A fitted model's guesses for known or invented materials (not simulated directly).

We ran ML-r2SCAN on N$_4$Si$_2$Ti [Fd-3m] and found that its electron effective mass is 0.86 m_e. We ran ML-r2SCAN on CaNdNi$_6$ [R-3m] and found that its bulk modulus is 121 GPa.